ML-DFT (r2SCAN) gives MgZr3N4 (C2/m) a bulk modulus of 235 GPa. ML-DFT (r2SCAN) predicts that PrMg3P3 (P6_3/mmc) has a bulk modulus of 66 GPa. ML-r2SCAN+rVV10 gives Rb2C4O2S2·2H2O (P2_1/c) a bulk modulus of 19.3 GPa. ML-DFT (r2SCAN) predicts that V3Ir2Pt3 (Immm) has a bulk modulus of 254 GPa.